LiSrGe2 (Pnma) was studied in ML-r2SCAN, where its bulk modulus equals 41.9 GPa.
Within ML-r²SCAN+rVV10 with HSE06 band edges, an arsenic(01-12) contact to phosphorene monolayer (remark: this method failed a lab check) is found to have an electron barrier of 0.61 eV.
Within ML-HSE06, Li<sub>2</sub>MgF<sub>4</sub> (R-3m, #166) is found to have an electronic permittivity of 1.86.
Rh<sub>4</sub>Pt<sub>3</sub>Zn (C2/m, #12) was studied in ML-r2SCAN, where its formation energy equals -0.14 eV/atom.
Within ML-r2SCAN, a neutral copper monovacancy (V<sub>Cu</sub>) in Cr<sub>4</sub>CuBe<sub>7</sub> (P-3m1, #164) (Cu-rich) is found to have a formation energy of 1.98 eV.
niobium(100) [Im-3m]/potassium tetrachloroplatinate (001) [P4/mmm] was studied in ML-r²SCAN+rVV10 (remark: this method failed a lab check), where its work of separation equals 1.30 J/m².
Within ML-r2SCAN, Hf<sub>3</sub>Sn (Pm-3n, #223) is found to have a shear modulus of 50 GPa.
Within ML-r²SCAN+D3, amorphous Te-Al-Sb-As (28 at.% Al, 16 at.% Sb and 8 at.% As, balance Te) (remark: a learned potential made the glass) is found to have an estimated gap without tail states of 1.43 eV.